Estimates, from a fitted model

For each compound: ML-estimated energy of formation [eV atom⁻¹]; ML-estimated linear thermal expansion coefficient [10⁻⁶/K]; ML-estimated point of fusion [K]; ML-estimated Debye temperature θ_D [K]; ML-estimated average atomic volume [Å³]
TlAgIr6S10, -0.44 8.3 1527 240 18.1
RbLuBr4, -2.12 29.0 975 120 36
Cl4Sn, -1.07 28.6 290 130 32
ZnPO5H3, -1.77 15.0 773 400 9.9
S12Zr, -0.40 21.4 550 200 25
AgHF2 (R-3m), -1.39 22.3 518 170 12.5
FeSbF6, -2.37 26.8 718 250 14.7
potassium tin iodide K2SnI6, -0.97 37.9 668 110 42